Estimated by a model fitted to DFT

film of MnPd (101) on titanium dioxide (100) (P4₂/mnm)
functional: ML-estimated r²SCAN+rVV10
remark: this method failed a lab check: work of separation
separation work: 1.22 J m-2